Estimates for ideal, clean interfaces

Crystal; Functional; Remark; Result
tetragonal TaTe4(100) deposited on cubic HfC(100); ML-r2SCAN+rVV10; -; ideal work of separation (W_sep) 0.78 J/m²
tetragonal Ti4O5(101) deposited on WC-type ZrTe(11-20); ML-r2SCAN+rVV10; -; ideal work of separation (W_sep) 2.21 J/m²
orthorhombic YSi(010) deposited on rhombohedral KYS2(10-11); ML-r2SCAN+rVV10; this method failed a lab check: work of separation; ideal work of separation (W_sep) 0.64 J/m²
P6/mmm LaCu2(10-10) on Pmc21 ScAlN2(110) [wurtzite (10-10)]; ML-r2SCAN+rVV10; this method failed a lab check: work of separation; ideal work of separation (W_sep) 1.9 J/m²
cubic TiW(111) [bcc (111)] deposited on bcc Mo(110); ML-r2SCAN+rVV10; -; ideal work of separation (W_sep) 4.81 J/m²
anti-Ruddlesden–Popper Ca4Bi2O(001) deposited on PbFCl-type CaHBr(001); ML-r2SCAN+rVV10; -; ideal work of separation (W_sep) 0.19 J/m²
β′-TaRu(101) deposited on orthorhombic IrSi(101); ML-r2SCAN+rVV10; -; ideal work of separation (W_sep) 4.55 J/m²
film of Na(110) on Nb-terminated NbB2(0001) (aluminium diboride structure); ML-r2SCAN+rVV10; this method has passed no lab check, and failed one on pairs that react; separation work 1.34 J/m²